# Output of a DFT surrogate (not simulated directly)

We ran ML-HSE06 on the (111) surface of Ba2BiSbO6 (C2/m) (from the bulk band edges) and found that its VBM depth below vacuum is 5.35 eV.
When a (1 0 0) slab of K₃CdSnBr₆F₃₀ (P1̄) (from the bulk band edges) is calculated with ML-HSE06, the VBM depth below vacuum is 8.81 eV.
When the (10-14) surface of Ni2(BO3)F (R-3c) (from the bulk band edges) is calculated with ML-HSE06, the VBM depth below vacuum is 7.56 eV.
When a (112̄3) slab of MgZn₃S₄ (R3m) (from the bulk band edges) is calculated with ML-r²SCAN, the VBM depth below vacuum is 6.28 eV.
When a (0 1 0) slab of SrNiO₂ (Cmcm) (from the bulk band edges) is calculated with ML-r²SCAN, the VBM depth below vacuum is 2.38 eV.
When the (100) surface of Sc2Hf2O7 (C2/m) (from the bulk band edges) is calculated with ML-HSE06, the VBM depth below vacuum is 7.82 eV.
When a (1 1 2̄) slab of ScAl₃Ga₄Se₁₂ (Cc) (from the bulk band edges) is calculated with ML-HSE06, the VBM depth below vacuum is 6.50 eV.
When a (1 0 1) slab of MgF₂ (P4₂/mnm) (from the bulk band edges) is calculated with ML-HSE06, the VBM depth below vacuum is 10.41 eV.